Machine-learning estimates, not calculations

Task: estimate the ML-estimated HSE result for an aluminum–arsenic defect pair (AlIn–AsIn) in cubic indium(III) oxide.
Answer: pair binding energy (neutral pair from neutral constituents, isolated defects minus complex) 0.13 eV

Q: What does ML-predicted HSE give for a hafnium–oxygen defect pair (Hf_O–Oᵢ) in monoclinic hafnia (remark: shallow levels aren't counted)?
A: The (0/+2) transition level above the valence band is 3.75 eV.